# Neural-network predictions for real and hypothetical materials (not calculations)

Ir(HF2)F4 (C2/m, monoclinic) by ML-r2SCAN+rVV10 → electron effective mass 24.3 m_e
Rb2KEuF6 (P2_1/c, monoclinic) by ML-r2SCAN meta-GGA → electron effective mass 48 m_e
NaBaBe3As3 (P4/nmm, tetragonal) by ML-r2SCAN+rVV10 → electron effective mass 0.38 m_e
C6Br2NF5 (P6_3cm, hexagonal) by ML-r2SCAN+rVV10 → electron effective mass 4.2 m_e